Estimates from a network trained on simulations for possibly hypothetical materials (not simulated directly):

Within ML-DFT (r2SCAN), a Rb₂As₃(011) slab in Fddd is found to have an ionisation energy of 2.84 eV. a CaV₂O₆(112̄4) slab in P3̄1m was studied in ML-DFT (r2SCAN), where its ionisation energy equals 7.33 eV. a LaAgZr₂N₄(011̄2) slab in P3̄m1 was studied in ML-DFT (r2SCAN), where its ionisation energy equals 3.70 eV. The (010) surface of Li2ZnGeS4 in Pmn21 was studied in ML-DFT (r2SCAN), where its ionisation energy equals 6.04 eV. Within ML-DFT (r2SCAN), a NaHf₃VN₆(110) slab in Immm is found to have an ionisation energy of 4.19 eV. a GaNbO₄(100) slab in I4₁/a was studied in ML-DFT (r2SCAN), where its ionisation energy equals 7.84 eV. Within ML-r2SCAN+rVV10, a Si₉O₄N₇(100) slab in P2₁ is found to have an ionisation energy of 5.59 eV. Within ML-r2SCAN+rVV10, the (10-11) surface of B6Si in R-3m is found to have an ionisation energy of 5.70 eV. Within ML-DFT (r2SCAN), a RhCrSbO₆(100) slab in P4₂nm is found to have an ionisation energy of 6.44 eV. Within ML-DFT (r2SCAN), a BaO(101̄0) slab in P6₃/mmc is found to have an ionisation energy of 2.67 eV. Within ML-DFT (r2SCAN), a Mg₉Cd₂Sb₄AsP₃(010) slab in Pca2₁ is found to have an ionisation energy of 4.33 eV. a Mn₅O₆(112) slab in C2/m was studied in ML-DFT (r2SCAN), where its ionisation energy equals 4.16 eV. Within ML-DFT (r2SCAN), the (010) surface of AcAlN2 in P21/c is found to have an ionisation energy of 2.70 eV. Within ML-r2SCAN+rVV10, a Bi₂S₃(001) slab in I4̄m2 is found to have an ionisation energy of 5.81 eV. a Cs₂Na₂VMo₃O₁₂(010) slab in Cc was studied in ML-DFT (r2SCAN), where its ionisation energy equals 2.68 eV. Within ML-DFT (r2SCAN), a PbNaF₅(100) slab in C2/c is found to have an ionisation energy of 9.76 eV.